# Output of a DFT surrogate for real and hypothetical materials (not first-principles results)

ML-r²SCAN+rVV10 predicts that Na3I2Cl (space group I4/mmm) has a cohesive energy of 2.92 eV/atom. ML-r2SCAN predicts that Cr2AgSb9 (space group P4/mmm) has a cohesive energy of 2.68 eV/atom. ML-r²SCAN+rVV10 predicts that MnGa2Zn (space group Cmce) has a cohesive energy of 2.89 eV/atom. ML-r2SCAN gives Ta5Si3S (space group P63/mcm) a cohesive energy of 6.96 eV/atom. ML-r2SCAN gives LaIrGe (space group I4/mmm) a cohesive energy of 5.88 eV/atom. ML-r2SCAN predicts that RbLa2SnGe2Au13 (space group P4mm) has a cohesive energy of 3.77 eV/atom. ML-r²SCAN+rVV10 predicts that LiHgPO4 (space group Immm) has a cohesive energy of 4.38 eV/atom. ML-r2SCAN predicts that La2Ga2As3PdRh2 (space group P-4m2) has a cohesive energy of 4.70 eV/atom. ML-r²SCAN+rVV10 gives CoSb2Te5 (space group P1) a cohesive energy of 2.96 eV/atom. ML-r²SCAN+rVV10 predicts that Ba5SbS3 (space group P2/m) has a cohesive energy of 4.52 eV/atom. ML-r2SCAN gives BaSr6Al8Zn5Pd (space group P63/mmc) a cohesive energy of 2.86 eV/atom. ML-r2SCAN predicts that LiZnGaS2 (space group R3m) has a cohesive energy of 3.32 eV/atom. ML-r²SCAN+rVV10 gives Sc2BiP (space group P63/mmc) a cohesive energy of 4.90 eV/atom. ML-r2SCAN gives Ta5Cu4Si4 (space group Amm2) a cohesive energy of 6.13 eV/atom. ML-r2SCAN predicts that La4MgCu (space group F-43m) has a cohesive energy of 3.62 eV/atom. ML-r²SCAN+rVV10 predicts that CoSiSO2F14 (space group P-1) has a cohesive energy of 3.73 eV/atom. ML-r²SCAN+rVV10 predicts that C6H2Br3NO2 (space group P-1) has a cohesive energy of 4.76 eV/atom. ML-r2SCAN predicts that MgAl6As3Si (space group Amm2) has a cohesive energy of 3.57 eV/atom. ML-r2SCAN predicts that Tl2SiO3 (space group P4/n) has a cohesive energy of 4.84 eV/atom. ML-r2SCAN gives Ca2NiSi (space group P63/mmc) a cohesive energy of 3.80 eV/atom. ML-r2SCAN predicts that LaMg7 (space group P-43m) has a cohesive energy of 2.01 eV/atom. ML-r2SCAN predicts that La3CaPt2 (space group P4/mmm) has a cohesive energy of 4.99 eV/atom. ML-r²SCAN+rVV10 gives Y2V5InSb4 (space group R3m) a cohesive energy of 4.46 eV/atom. ML-r2SCAN predicts that ScHfZr2 (space group R3m) has a cohesive energy of 5.41 eV/atom.